Estimates, from a fitted model

Inset: MnOSe2Sr; ML-estimated characteristic Debye temperature = 240 K.

SrGa0.3Al0.7Si (strontium gallium aluminum silicide) is known to have a room-temperature ML-estimated Debye θ of 320 K.

- SrNiGe3 (strontium nickel germanide): ML-estimated Debye characteristic temperature ~ 310 K

Assume the ML-estimated Debye temperature of GeNbNiTiZr is 350 kelvin.

A: SrMg3Ge2 (strontium magnesium germanide) has an ML-estimated Debye temperature of 420 K.

The tabulated ML-estimated characteristic Debye temperature of AuLaSi3 is 340 K.

Datasheet — Hf0.95Ti0.05
ML-estimated Debye temperature θ_D ........ 230 K

The room-temperature ML-estimated Debye characteristic temperature of intermetallic La11Pd4In6.75Ag2.25 is 207 K.